According to ML-r2SCAN with HSE06 band edges, F on O's site in Sr2ScTaO6 in Fm-3m (in the growth that favours it most) (remark: further charges may be stable) has a formation energy with Fermi level in mid gap of -0.94 eV.
At the ML-r2SCAN with HSE06 band edges level, B on C's site in C6H8N4S in C2/c (in the growth that favours it most) (remark: further charges may be stable) shows a formation energy with Fermi level in mid gap of 1.73 eV.
At the ML-r2SCAN+rVV10 with HSE06 band edges level, Nb on Be's site in CaBe2Sb2 in P-3m1 (in the growth that favours it most) (remark: further charges may be stable) shows a formation energy with Fermi level in mid gap of 2.09 eV.
According to ML-r2SCAN+rVV10 with HSE06 band edges, N incorporated on the S sublattice (N(S)) in Bi₂Se₂S in #62 (at the defect's most favorable μ limit) (remark: further charges may be stable) has a formation energy with Fermi level in mid gap of 2.89 eV.
At the ML model of the study of a defect (r2SCAN+rVV10, against HSE06's band edges) level, interstitial H in Be3CoSe4 in P-43m (remark: further charges may be stable) shows a defect's formation energy in mid-gap, under the growth that favours it of 2.07 eV.
According to ML-r2SCAN with HSE06 band edges, a Li vacancy (V(Li)) in half-Heusler LiAlGe (at the defect's most favorable μ limit) (remark: further charges may be stable) has a formation energy with Fermi level in mid gap of 0.03 eV.
At the ML model of the study of a defect (r2SCAN, against HSE06's band edges) level, Cl incorporated on the S sublattice (Cl(S)) in ordered Hg₀.₂₅Zn₀.₇₅S in #31 (remark: further charges may be stable) shows a defect's formation energy in mid-gap, under the growth that favours it of 0.46 eV.
At the ML-r2SCAN+rVV10 with HSE06 band edges level, Ge incorporated on the Sb sublattice (Ge(Sb)) in ScSb₃Te₆ in #166 (at the defect's most favorable μ limit) (remark: further charges may be stable) shows a formation energy with Fermi level in mid gap of -0.05 eV.
At the ML-r2SCAN with HSE06 band edges level, K on Ca's site in CaZn(AsO4)F in C2/c (in the growth that favours it most) (remark: further charges may be stable) shows a formation energy with Fermi level in mid gap of 0.51 eV.
At the ML-r2SCAN with HSE06 band edges level, a Sr-on-F antisite (Sr(F)) in SrGaF₅ in #15 (at the defect's most favorable μ limit) (remark: further charges may be stable) shows a formation energy with Fermi level in mid gap of 1.22 eV.
According to ML-r2SCAN with HSE06 band edges, a Zn vacancy (V(Zn)) in ZnAl₂SeS₃ in #1 (at the defect's most favorable μ limit) (remark: further charges may be stable) has a formation energy with Fermi level in mid gap of 1.06 eV.
At the ML-r2SCAN+rVV10 with HSE06 band edges level, S on As's site in CdInAsS in R3m (in the growth that favours it most) (remark: further charges may be stable) shows a formation energy with Fermi level in mid gap of -0.11 eV.